ML estimates for known or invented materials (not calculations)

ML-r2SCAN+rVV10 predicts that AlGaGe3O in Immm, no. 71 has a shear modulus μ of 47 GPa.

ML-hybrid DFT (HSE06) predicts that Nd on Zn's site in Y2ZnS4 in Pnma (remark: further charges may be stable; 4f levels left out) has an E(+/0) - E_VBM of 3.2 eV.

ML-r2SCAN+rVV10 predicts that amorphous silicon-carbon-nitrogen-hydrogen (10 at.% Si, 67 at.% C, 5 at.% N and 18 at.% H, mass density 1.987 g cm⁻³) (remark: a learned potential made the glass) has a Young's modulus of elasticity of 145 GPa.

ML-r2SCAN+rVV10 with HSE06 band edges predicts that Y vacancy in YCu2ScTe4 in P2/m (in the growth that favours it most) (remark: further charges may be stable) has a defect formation energy E^f for a mid-gap Fermi level of 0.7 eV.

ML-DD-RSH-CAM predicts that a Ta dopant on a Ti site (Ta_Ti) in Ba2S4Ti in Pnma, no. 62 (remark: further charges may be stable) has an E(+/0) - E_VBM of 3.0 eV.

ML-r2SCAN with HSE06's shift predicts that a-Si0.43Ca0.43La0.14O1.5 (remark: a learned potential made the glass; this method failed a lab check) has an estimated optical band gap (Tauc) of 6.2 eV.

ML-hybrid DFT (HSE06) gives AmAsO6Sr2 in C2/m, no. 12 an estimated bandgap of 2.7 eV.

ML-DFT (r2SCAN) predicts that GeIn3La2Pt4 in P-4m2, no. 115 has a shear modulus μ of 20 GPa.

ML-r2SCAN+rVV10 with HSE06 band edges predicts that a P-on-In antisite (P_In) in Ca3In2P4 in Pnnm, no. 58 (Δμ at the growth limit of lowest defect ΔHf) (remark: further charges may be stable) has a defect formation energy E^f for a mid-gap Fermi level of 1.6 eV.

ML-HSE06+SOC predicts that the In0.4375Ga0.5625As–In0.625Al0.25Ga0.125As0.3125P0.6875 heterointerface (substrate: GaAs(001)) (remark: this method failed a lab check) has a VBO (In0.4375Ga0.5625As relative to In0.625Al0.25Ga0.125As0.3125P0.6875) of 0.5 eV.

ML-r2SCAN+rVV10 gives MgSe in Fmm2, no. 42 (T = 300 K) a lattice contribution to thermal conductivity in the isotopically pure limit of 12 W m-1 K-1.

ML-r2SCAN+rVV10 with HSE06 band edges gives the SrSn2As2(0001)/CdP2(100) contact (remark: this method failed a lab check) an n-type Schottky barrier height of 1.2 eV.